Formula; Symmetry; System; Functional; Remark; Donor level (1+/0) above Ev [eV]
VHfO3; R3c; O self-interstitial (O(i)); ML-HSE06 hybrid DFT; further charges may be stable; 0.32
TiMgN2; P63/mmc; Cu at the Mg position (Cu(Mg)); ML-HSE06 hybrid DFT; further charges may be stable; 0.22
BSiSe3; P-31m; Br on Se's site; ML-HSE06 hybrid DFT; further charges may be stable; 1.64
ZnGa3ON3; P1; interstitial H; ML-HSE06 hybrid DFT; further charges may be stable; 2.61
YCuS2; Pnma; Ag on Cu's site; ML-r2SCAN with HSE06 band edges; further charges may be stable; 0.19
Sn2ZnMgAs4; I-4; Sb at the Sn position (Sb(Sn)); ML-HSE06 hybrid DFT; further charges may be stable; 0.99
K2Pd3S4; Fmmm; K on Pd's site; ML-r2SCAN with HSE06 band edges; further charges may be stable; 0.45
PdLi2O2; Immm; Mg at the Li position (Mg(Li)); ML-HSE06 hybrid DFT; further charges may be stable; 2.28